Estimated by a model fitted to DFT

hexagonal Ta$_{2}$AlC (0001)/hexagonal Ti (10$\bar{1}$1) was studied in ML-predicted r2SCAN+rVV10, where its work of separation (WoS) equals 5.25 J/m². Within ML-predicted r2SCAN+rVV10, orthorhombic BaMgF$_{4}$ (010)/cubic Ge (100) is found to have a work of separation (WoS) of 0.35 J/m².